Estimates, from a fitted model

# ML-estimated resistivity [μΩ cm]; ML-estimated thermal conductivity [W/(m K)]; ML-estimated melting temperature T_m [kelvin]; ML-estimated enthalpy of formation [eV/atom]; ML-estimated θ_D [kelvin]
TmB2Rh2Si, 71, 15.1, 1897, -0.79, 396
Os0.95O0.05 (P63/mmc, No. 194), 12.2, 73, 3123, -0.05, 454
HfGeO, 61, 17.6, 1989, -1.94, 404
Dy3.25Sm0.75InLi2Ge4, 100, 3.22, 1631, -0.79, 295